{"formula": "NaMnCrBr₆", "sg": "P3̄1c", "xc": "ML-r2SCAN+U+rVV10", "m* of holes parallel to the (001) plane [m₀]": 5.4}
{"formula": "Cs₂GdScSe₄", "sg": "P3̄m1", "xc": "ML-r2SCAN+rVV10", "m* of holes parallel to the (001) plane [m₀]": 0.64}
{"formula": "Na₃GdCl₆", "sg": "R3", "xc": "ML-r2SCAN+rVV10", "m* of holes parallel to the (001) plane [m₀]": 6.4}
{"formula": "MoSnSiO6", "sg": "P-31c", "xc": "ML-r2SCAN meta-GGA", "m* of holes parallel to the (001) plane [m₀]": 5.2}
{"formula": "AgRhO₂", "sg": "R3̄m", "xc": "ML-r2SCAN meta-GGA", "m* of holes parallel to the (001) plane [m₀]": 2.04}
{"formula": "BaSnBr4", "sg": "P4/nmm", "xc": "ML-r2SCAN+rVV10", "m* of holes parallel to the (001) plane [m₀]": 0.70}
{"formula": "Ra₂GdCu₂TaO₈", "sg": "P4/mmm", "xc": "ML-r2SCAN meta-GGA", "m* of holes parallel to the (001) plane [m₀]": 0.44}
{"formula": "ZnGa4Sb4Te", "sg": "R3m", "xc": "ML-r2SCAN meta-GGA", "m* of holes parallel to the (001) plane [m₀]": 0.251}
{"formula": "NaCd₂KBr₆", "sg": "R3", "xc": "ML-r2SCAN+rVV10", "m* of holes parallel to the (001) plane [m₀]": 3.5}
{"formula": "YMnTaO₆", "sg": "P3̄1c", "xc": "ML-r2SCAN meta-GGA", "m* of holes parallel to the (001) plane [m₀]": 5.8}
{"formula": "RaCe₂MnSe₅", "sg": "I4/mcm", "xc": "ML-r2SCAN meta-GGA", "m* of holes parallel to the (001) plane [m₀]": 21.8}
{"formula": "Na₂LiCeBr₆", "sg": "R3", "xc": "ML-r2SCAN+rVV10", "m* of holes parallel to the (001) plane [m₀]": 48}
{"formula": "Sc₂MnGeS₆", "sg": "R3", "xc": "ML-r2SCAN meta-GGA", "m* of holes parallel to the (001) plane [m₀]": 2.33}
{"formula": "CaNi₃(SeO₃)₄", "sg": "R32", "xc": "ML-r2SCAN+U", "m* of holes parallel to the (001) plane [m₀]": 6.9}
{"formula": "SrGe₄O₉", "sg": "P321", "xc": "ML-r2SCAN meta-GGA", "m* of holes parallel to the (001) plane [m₀]": 15.6}
{"formula": "HgInAlSe₄", "sg": "I4̄", "xc": "ML-r2SCAN+rVV10", "m* of holes parallel to the (001) plane [m₀]": 0.89}
{"formula": "CdNi₃(CO₃)₄", "sg": "R32", "xc": "ML-r2SCAN+U", "m* of holes parallel to the (001) plane [m₀]": 2.59}
{"formula": "LaGdCu₂Se₂Te₂", "sg": "P4mm", "xc": "ML-r2SCAN meta-GGA", "m* of holes parallel to the (001) plane [m₀]": 0.41}
{"formula": "RbZn₂(BO₃)Cl₂", "sg": "R32", "xc": "ML-r2SCAN meta-GGA", "m* of holes parallel to the (001) plane [m₀]": 2.55}
{"formula": "CuBi₂V₂O₉", "sg": "I4/mmm", "xc": "ML-r2SCAN meta-GGA", "m* of holes parallel to the (001) plane [m₀]": 6.6}
{"formula": "Na₂InGaS₄", "sg": "I4̄", "xc": "ML-r2SCAN meta-GGA", "m* of holes parallel to the (001) plane [m₀]": 1.51}
{"formula": "RbBiO3", "sg": "R-3", "xc": "ML-r2SCAN meta-GGA", "m* of holes parallel to the (001) plane [m₀]": 9.1}
{"formula": "BaAc₂BeS₅", "sg": "I4/mcm", "xc": "ML-r2SCAN meta-GGA", "m* of holes parallel to the (001) plane [m₀]": 0.92}
{"formula": "SrNiH₆", "sg": "R3̄m", "xc": "ML-r2SCAN meta-GGA", "m* of holes parallel to the (001) plane [m₀]": 0.83}
{"formula": "Ga₂HgS₄", "sg": "I4̄", "xc": "ML-r2SCAN meta-GGA", "m* of holes parallel to the (001) plane [m₀]": 1.36}
{"formula": "K₇Na₅SeCl₁₀", "sg": "R3̄m", "xc": "ML-r2SCAN+rVV10", "m* of holes parallel to the (001) plane [m₀]": 3.6}
{"formula": "SeH₄SeO₃", "sg": "P4̄2₁m", "xc": "ML-r2SCAN+rVV10", "m* of holes parallel to the (001) plane [m₀]": 4.6}
{"formula": "SrCaPbBr₆", "sg": "P4₂nm", "xc": "ML-r2SCAN+rVV10", "m* of holes parallel to the (001) plane [m₀]": 1.77}
{"formula": "RaPdCl₆", "sg": "R3̄m", "xc": "ML-r2SCAN+rVV10", "m* of holes parallel to the (001) plane [m₀]": 1.83}
{"formula": "SrCa₂NiH₈", "sg": "P3̄m1", "xc": "ML-r2SCAN meta-GGA", "m* of holes parallel to the (001) plane [m₀]": 0.50}
{"formula": "CaGaAlS₄", "sg": "P4/nbm", "xc": "ML-r2SCAN+rVV10", "m* of holes parallel to the (001) plane [m₀]": 1.01}
{"formula": "FrRb₂HgH₅", "sg": "I4̄2m", "xc": "ML-r2SCAN meta-GGA", "m* of holes parallel to the (001) plane [m₀]": 1.41}